# Neural-network predictions for possibly hypothetical materials (not first-principles results)

orthorhombic lanthanum lutetium oxide, europium substituting for lanthanum, in the growth that favours it most; ML-r²SCAN with HSE06 band edges (remark: further charges may be stable); formation energy with Fermi level at valence band top (charge +1): -0.7 eV
InNb3Sb4 (space group Fmmm); ML-r²SCAN+rVV10; states at Fermi level: 0.42 per eV per atom